Machine-learning estimates, not calculations

When a K–F defect pair (K_i–F_i) in 2H-WSe2 is calculated with ML-predicted HSE06, the binding energy (positive if they attract) (between neutral defects) is 2 eV.
We ran ML-estimated HSE06 on an As–As defect pair (AsN–AsGa) in GaN and found that its binding energy (positive if they attract) (between neutral defects) is 0.79 eV.
We ran surrogate HSE06 on a H–Ga defect pair (H_i–Ga_Si) in alpha-quartz SiO2 and found that its binding energy (positive if they attract) (Ga_Si(0) + H_i(+1) → Ga_Si–H_i(+1)) is 0.66 eV.
When a C–Al defect pair (CSe–AlZn) in ZnSe is calculated with estimated HSE06 (remark: shallow levels aren't counted), the transition level above valence band (0/-1) is 0.58 eV.
We ran surrogate HSE06 on a S–B defect pair (SSi–BSi) in 4H-SiC (remark: shallow levels aren't counted) and found that its transition level above valence band (0/-1) is 2.74 eV.
We ran estimated HSE06 on a P–F defect pair (PO–FO) in monoclinic HfO2 (space group P21/c) (remark: shallow levels aren't counted) and found that its transition level below conduction band (+2/0) is 3.43 eV.
When an In–F defect pair (InGe–FO) in quartz-type GeO2 is calculated with ML-estimated HSE06, the binding energy (positive if they attract) (F_O(+1) + In_Ge(0) → F_O–In_Ge(+1)) is 0.94 eV.
We ran ML-HSE06 on a F–Al defect pair (FTe–AlCd) in CdTe and found that its binding energy (positive if they attract) (between neutral defects) is 0.72 eV.
When a La–K defect pair (LaAl–KAl) in AlAs is calculated with ML-HSE06 (remark: shallow levels aren't counted), the transition level above valence band (0/-1) is 0.94 eV.
When a Ti–Sn defect pair (TiAl–SnAl) in AlN is calculated with ML-HSE06, the binding energy (positive if they attract) (Sn_Al(+1) + Ti_Al(0) → Sn_Al–Ti_Al(+1)) is 0.1 eV.
When vanadium migration by the interstitial mechanism in ZrO2 (space group P21/c) (monoclinic, charge +5) is calculated with surrogate HSE06, the migration barrier is 1.99 eV.
When a Ni–Ga defect pair (NiTi–GaTi) in tetragonal SrTiO3 is calculated with surrogate HSE06, the binding energy (positive if they attract) (Ga_Ti(-1) + Ni_Ti(-1) → Ga_Ti–Ni_Ti(-2)) is -0.01 eV.
We ran surrogate HSE06 on a Cl–Nb defect pair (Cl_i–Nb_B) in BN (space group F-43m) (remark: shallow levels aren't counted) and found that its transition level above valence band (0/-1) is 4.38 eV.
When a H–Sc defect pair (H_i–Sc_Mg) in MgO is calculated with ML-estimated HSE06, the binding energy (positive if they attract) (between neutral defects) is 3.23 eV.
We ran estimated r²SCAN on Sb migration by the interstitial mechanism in MoS2 (space group P63/mmc) (bulk 2H, charge +1) and found that its migration barrier is 0.87 eV.
When an Y–Sr defect pair (YZr–SrZr) in zircon (ZrSiO4) is calculated with ML-predicted HSE06, the binding energy (positive if they attract) (Sr_Zr(+1) + Y_Zr(0) → Sr_Zr–Y_Zr(+1)) is 0.3 eV.
We ran surrogate HSE06 on a H–Te defect pair (H_i–Te_As) in CuAu-I ordered InGaAs2 (space group P-4m2) (ordered alloy structure) and found that its binding energy (positive if they attract) (Te_As(+1) + H_i(+1) → Te_As–H_i(+2)) is -0.37 eV.
We ran ML-predicted HSE06 on a Cl–B defect pair (ClO–BGa) in beta-Ga2O3 (remark: shallow levels aren't counted) and found that its transition level above valence band (+2/+1) is 0.13 eV.
We ran surrogate HSE06 on a Be–B defect pair (BeHf–BHf) in zircon-type HfSiO4 (remark: shallow levels aren't counted) and found that its transition level above valence band (-4/-5) is 7.15 eV.
When a vacancy–Sr defect pair (VIn–SrIn) in c-In2O3 is calculated with ML-estimated HSE06, the binding energy (positive if they attract) (Fermi level at the host's own trapped hole's level) is 1.28 eV.
We ran estimated HSE06 on Pd on Si's site next to S on Si's site in diamond cubic Si (space group Fd-3m) (remark: shallow levels aren't counted) and found that its transition level above valence band (+1/0) is 0.67 eV.
When a Sn–Si defect pair (SnSi–SiN) in beta-Si3N4 is calculated with surrogate HSE06, the binding energy (positive if they attract) (Si_N(+2) + Sn_Si(0) + h⁺ → Si_N–Sn_Si(+3)) is 3.05 eV.
We ran ML-estimated HSE06 on a Cu–Fe defect pair (Cu_i–Fe_Al) in sapphire (Al2O3) (remark: shallow levels aren't counted) and found that its transition level above valence band (-1/-2) is 7.75 eV.
We ran ML-HSE06 on a Be–N defect pair (Be_i–N_O) in hexagonal La2O3 and found that its binding energy (positive if they attract) (between neutral defects) is 1.69 eV.